Predictions of a model fitted to DFT for real and hypothetical materials (not first-principles results):

When a (130) slab of Al2GaLa (space group Cmcm) is calculated with ML-r²SCAN, the surface formation energy is 0.99 J m-2.

When a (0001) slab of FeAg (space group P63/mmc) is calculated with ML-r²SCAN, the surface formation energy is 1.02 J m-2.

We ran ML-r²SCAN+rVV10 on a (110) slab of Th2Cs2S5 (space group Cmce) and found that its surface formation energy is 0.54 J m-2.

We ran ML-r²SCAN+rVV10 on a (111) slab of MgLa2Sb4 (space group P-4m2) and found that its surface formation energy is 0.81 J m-2.

We ran ML-r²SCAN on a (403) slab of HfP2Se6 (space group C2) and found that its surface formation energy is 0.21 J m-2.

We ran ML-r²SCAN+rVV10 on a (013) slab of PdLiSbS2 (space group Pnma) and found that its surface formation energy is 0.58 J m-2.

We ran ML-r²SCAN on the (10-14) surface of Ba3(BO3)2 (space group R-3c) and found that its surface formation energy is 0.59 J m-2.

We ran ML-r²SCAN on a (001) slab of SnCoLa (space group P4/nmm) and found that its surface formation energy is 0.40 J m-2.